Estimates for ideal, clean interfaces

Crystal & Theory & Separation work [J/m^2] \\
\hline
Cmcm TiSi2(010) on I4/m Ti5Se4(110) & ML-r²SCAN+rVV10 & 2.16 \\